Neural-network predictions for materials that may not exist.

With ML-DFT (r2SCAN), we obtain for hexagonal GaRh6Si4 (space group No. 187) a Debye temperature of 428 K. Calculations on rhombohedral Ag3Al2O4 (space group No. 166) with ML-DFT (r2SCAN) yield a Debye temperature of 441 K. With ML-DFT (r2SCAN), we obtain for TaNi8 (space group I4/mmm) a Debye temperature of 447 K. Calculations on hexagonal Zr4SnC2P (space group No. 187) with ML-DFT (r2SCAN) yield a Debye temperature of 509 K. With ML-DFT (r2SCAN), we obtain for hexagonal CaMnOS (space group No. 186) a Debye temperature of 398 K. With ML-DFT (r2SCAN), we obtain for CaSiAs2S6 (space group R-3) a Debye temperature of 268 K. With ML-DFT (r2SCAN), we obtain for cubic RhAl3 (space group No. 225) a Debye temperature of 430 K. Calculations on rhombohedral Sn3Co2S3 (space group No. 148) with ML-DFT (r2SCAN) yield a Debye temperature of 407 K.